Approximate values from a learned model for materials that may not exist.

Within ML-DFT (r2SCAN), a Mg₃La/amorphous HfO₂ gate stack (remark: a learned potential made the glass) is found to have a work of separation with slabs frozen at the interface geometry of 2.3 J m⁻². MgSiO₃ (Pna2₁) was studied in ML-DFT (r2SCAN), where its effective mass (holes) equals 9 m_0. Within ML-DFT (r2SCAN), amorphous Nb52Cu34P14 oxide (remark: a learned potential made the glass) is found to have a dielectric constant κ (static) of 17. the Mg-Au-Ga compound Mg₆AuGa₂ (P-62m) was studied in ML-DFT (r2SCAN), where its compression modulus equals 56 GPa. Fm-3m K₂SnCl₆(110) on top of F-43m ZnTe(110) was studied in ML-r2SCAN+rVV10 (remark: this method failed a lab check), where its W_sep equals 0.2 J m⁻². Within ML-DFT (r2SCAN), a ScIn₃ contact to Ga₂AsSb(110) is found to have an interfacial energy γ of 0.4 J m⁻². Within ML-r2SCAN+rVV10 with HSE06 band edges, Pd(111) on CaWO4(112) (scheelite structure) is found to have a φBn of 2.0 eV. Within ML-DFT (r2SCAN), the (001) face of Ru-Ga-Pt compound Ru₂GaPt (P2/m) is found to have an E_vac − EF of 4.9 eV. LaH2 on CdSe(0001) was studied in ML-DFT (r2SCAN), where its interfacial energy γ equals -1.9 J m⁻². Within ML-r2SCAN with HSE06 band edges, substitutional Al on the Be site (Al_Be) in BeSiAsP (Cc) (growth conditions giving the lowest defect formation energy) (remark: further charges may be stable) is found to have a defect formation enthalpy with the Fermi energy at midgap of 0.4 eV. the Li-Ni-Sn-Pt compound Li₃Ni₅Sn₉Pt (F-43m) was studied in ML-DFT (r2SCAN), where its predicted band-gap energy equals 0.0 eV. Within ML-r2SCAN+U, Cs2Mo4O13 (R3) (at 300 K) is found to have a lattice thermal conductivity κl in the absence of isotopic disorder of 0.7 W/m-K. Within ML-DFT (r2SCAN), Cs₃ClF₆ (Immm) is found to have an effective mass (holes) of 11 m_0. Within an ML model of a dielectric-dependent hybrid with spin–orbit coupling, SrTi0.25Ge0.75O3/K0.5Na0.5Ta0.5Sb0.5O3 on KTa0.5Nb0.5O3(001) (remark: this method failed a lab check) is found to have a conduction band lineup (second layer measured from the first layer) of 0.5 eV. Within ML-DFT (r2SCAN), Y₃AgGeSe₇ (P6₃) is found to have an electron effective mass m* of 0.6 m_0. Within ML-DFT (r2SCAN), the (10-1) surface of LiNaCu2I4 (C2/c) is found to have a surface formation energy of 0.1 J m⁻².